{"formula": "InNaSe₂", "sg": "#166", "xc": "ML-r2SCAN", "electronic dielectric constant": 6.55}
{"formula": "Sr₂(SO₄)₂·H₂O", "sg": "#144", "xc": "ML-r2SCAN", "ε∞ (r2SCAN)": 2.47}